Estimates, from a fitted model

# ML-estimated atomic volume Ω [Å^3]
Ag<sub>2</sub>Ca<sub>2</sub>Be<sub>3</sub>F<sub>12</sub> (P2<sub>1</sub>3, #198): 12.6
CoBi2PO7: 13.2
TmMn<sub>6</sub>Sn<sub>4</sub>Ge<sub>2</sub>: 16.9
Sr6Lu6TiO17: 14.5
CsNaZnO2: 17.2
HoMg8Mo2Cu: 21
LuCoMo<sub>2</sub>O<sub>8</sub>: 13.2
Be<sub>2</sub>SeO: 11.7
Ag<sub>2</sub>Sb<sub>0.8</sub>Bi<sub>1.2</sub>S<sub>3</sub>Br<sub>2</sub>: 25
CdDy<sub>2</sub>Fe<sub>2</sub>: 21
SrNd2Pd2: 28
FeBeH<sub>4</sub>O<sub>4</sub> (I4<sub>1</sub>/acd, #142): 7.8
RbTi<sub>2</sub>Cl<sub>7</sub>: 25
SmEuPd (P-62m, #189): 28
LuAgSe2 (I41/amd): 24
Rb<sub>0.1</sub>K<sub>1.9</sub>Pb<sub>2</sub>SO<sub>4</sub>F<sub>6</sub>: 16.2
ZrP<sub>2</sub>H<sub>4</sub>O<sub>9</sub>: 11.2
SrMo2O7: 15.2
ordered Al<sub>0.5</sub>Ga<sub>0.5</sub>: 17.9
KSn2V3O12: 15.0
EuRhIr<sub>4</sub>As<sub>1.7</sub>P<sub>0.3</sub>: 16.3
Cu<sub>2</sub>MnV<sub>2</sub>HO<sub>9</sub>: 11.7
TbB<sub>6</sub>Sn<sub>6</sub> (P6/mmm, #191): 15.9
Cu2N8Te3Br2 (Pbcm): 19.9
KMn<sub>4</sub>Sb<sub>3</sub>O: 22
Ti0.83Hf0.17N: 10.0
K<sub>2</sub>Sr<sub>3</sub>Ca<sub>2</sub>P<sub>6</sub>O<sub>21</sub>: 14.2
FeGeS: 14.6
SbCuH<sub>4</sub>CsF<sub>6</sub>: 14.1
Er0.08Y0.92Zn: 23
SmAgSiS<sub>4</sub> (Imma, #74): 22
Ca<sub>3</sub>LaIn<sub>4</sub>O<sub>12</sub>: 13.1